# ML estimates for real and hypothetical materials

When InZnPTe (space group R3m) is calculated with ML-DD-r2SCANH with spin-orbit coupling, the difference between the lowest direct and fundamental band gaps (E$_{dir}$ − E$_{g}$) in DD-r2SCANH is 0.000 eV.
When CdBe$_{4}$O$_{5}$ (space group P$\bar{1}$) is calculated with ML-DD-r2SCANH with spin-orbit coupling, the difference between the lowest direct and fundamental band gaps (E$_{dir}$ − E$_{g}$) in DD-r2SCANH is 0.139 eV.
When YBi$_{3}$S$_{6}$ (space group P2$_{1}$/c) is calculated with ML-DD-r2SCANH with spin-orbit coupling, the difference between the lowest direct and fundamental band gaps (E$_{dir}$ − E$_{g}$) in DD-r2SCANH is 0.116 eV.
When InBP2 (space group R3m) is calculated with ML-DD-r2SCANH with spin-orbit coupling, the difference between the lowest direct and fundamental band gaps (E$_{dir}$ − E$_{g}$) in DD-r2SCANH is 0.265 eV.
We ran ML-DD-r2SCANH with spin-orbit coupling on In$_{2}$ZnTe$_{2}$Se$_{2}$ (space group P1) and found that its difference between the lowest direct and fundamental band gaps (E$_{dir}$ − E$_{g}$) in DD-r2SCANH is 0.002 eV.
We ran ML-DD-r2SCANH with spin-orbit coupling on GaBiSe$_{3}$ (space group Cmc2$_{1}$) and found that its difference between the lowest direct and fundamental band gaps (E$_{dir}$ − E$_{g}$) in DD-r2SCANH is 0.141 eV.
When NaIn2I3 (space group P-3m1) is calculated with ML-DD-r2SCANH with spin-orbit coupling, the difference between the lowest direct and fundamental band gaps (E$_{dir}$ − E$_{g}$) in DD-r2SCANH is 0.043 eV.
When FeCu$_{2}$GeO$_{4}$ (space group P$\bar{3}$m1) is calculated with ML-DD-r2SCANH with spin-orbit coupling, the difference between the lowest direct and fundamental band gaps (E$_{dir}$ − E$_{g}$) in DD-r2SCANH is 0.329 eV.